Ba2DyTaO6 (I4/m) was studied in ML-DFT (r2SCAN), where its hole mass equals 2.59 m_e.
the YB6(111) (calcium hexaboride structure)–Mo(110) interface was studied in ML-r²SCAN+rVV10 (remark: this method failed a lab check), where its work of separation equals 3.42 J/m².
MgPbF4 (P1) was studied in ML-DFT (r2SCAN), where its bulk modulus equals 60 GPa.
Within ML-hybrid DFT (HSE06), Ba2Mg2Al3Cu4Si6P15 (P4/n) is found to have an estimated band gap of 1.36 eV.
K3SF (Pnma) was studied in ML-DFT (r2SCAN), where its electronic permittivity by r2SCAN equals 2.80.
Rh3Ba on amorphous Al2O3 was studied in ML-DFT (r2SCAN) (remark: a learned potential made the glass), where its unrelaxed work of separation equals 1.43 J/m².
Within ML-DFT (r2SCAN), a (301)-oriented surface of CaAg2GeTe4 (I-42m) is found to have an adsorption energy of C by r2SCAN of 4.51 eV.
Cd4S3Se (P-43m) was studied in ML-r²SCAN and r²SCAN+rVV10, where its electronic permittivity equals 5.73.
Ta3Ga4O7 (I4mm) was studied in ML-DFT (r2SCAN), where its phonon-limited resistivity at 300 K equals 29.1 μΩ cm.
a-SiO2/(Ce,Li)O_x/a-HfO2 (Ce:Li = 50:50 in the interlayer) was studied in ML-DFT (r2SCAN) (remark: a learned potential made the glass; this method failed a lab check; the HfO2 is largely crystalline), where its threshold shift equals -0.726 V.
Within ML-r²SCAN with HSE06 band edges, Ta5Si3 on ZnS(110) (remark: this method failed a lab check) is found to have an electron barrier of 1.29 eV.
Ca6AlI2 (P-62m) was studied in ML-r²SCAN+rVV10, where its shear modulus equals 15.0 GPa.
a cubic RbF(100)/hexagonal ZnO(10-10) junction was studied in ML-r²SCAN+rVV10 (remark: this method failed a lab check), where its work of separation equals 0.76 J/m².
Within an ML model of a learned potential, amorphous Sr54Si36Ta10 oxynitride with 10% N is found to have a density of 4.31 g/cm³.
A (10-1)-oriented surface of FeRhSb6 (C2/m) was studied in ML-DFT (PBEsol), where its surface energy equals 0.96 J/m2.
A (40-3)-oriented surface of Lu15RhO16Se8 (Cm) was studied in ML-DFT (r2SCAN), where its surface energy equals 0.85 J/m2.
Within ML-DFT (r2SCAN), amorphous SiO2/HfO2 with an oxide layer of 75% Dy and 25% Nd (remark: a learned potential made the glass; this method failed a lab check; the HfO2 is largely crystalline) is found to have a threshold shift of -0.440 V.
Within ML-DFT (r2SCAN), CaYPS (R3m) is found to have a hole mass of 0.60 m_e.
A (001)-oriented surface of MgTiCo2 (P4/mmm) was studied in ML-r²SCAN+rVV10, where its surface energy equals 1.67 J/m2.
Within ML-DFT (r2SCAN), Zr13TiNi3Ir2Ru9 (P-6m2) is found to have a plasma frequency of 3.01 eV.
Within ML-DFT (r2SCAN), RbPt4Si4 (I4/m) is found to have a plasma frequency of 2.85 eV.
amorphous Ga35Se65 was studied in ML-r²SCAN+rVV10 (remark: a learned potential made the glass), where its density equals 4.66 g/cm³.
Th7Mn8SeS21 (Pbcm) was studied in ML-hybrid DFT (HSE06), where its electronic permittivity equals 7.63.
Within ML-DFT (r2SCAN), a dilute Cr impurity in Zr (P6_3/mmc) is found to have a heat of solution from its element of 0.77 eV.